Calculated results with some random noise added

Task: estimate the approximate DFT-HSE06 result for a defect pair of substitutional Ti on the Al site and substitutional Mg on the Al site (TiAl–MgAl) in α-aluminum(III) oxide.
Answer: binding energy (positive if they attract) (Mg_Al(-1) + Ti_Al(-1) → Mg_Al–Ti_Al(-2)) -0.28 eV

Task: estimate the approximate DFT-HSE06 result for a Si antisite on the N site (SiN) in beta-trisilicon tetranitride.
Answer: transition level above valence band (+2/+1) 0.44 eV

Q: What does approximate DFT-HSE06 give for a defect pair of a native O interstitial and substitutional Cl on the O site (O_i–Cl_O) in m-zirconium(IV) oxide (remark: Cl_O–O_i(+5) has rearranged away from the named sites; the host may rearrange around Cl_O–O_i(+5); Cl_O–O_i(+5) may not be converged; the host may rearrange around Cl_O(+3))?
A: The binding energy (positive if they attract) (Cl_O(+3) + O_i(+2) → Cl_O–O_i(+5)) is -0.49 eV.

Task: estimate the approximate DFT-HSE06 result for S on O's site next to Ti on Ga's site in beta-Ga2O3 [C2/m].
Answer: binding energy (positive if they attract) (S_O(0) + Ti_Ga(0) → S_O–Ti_Ga(0)) 0.11 eV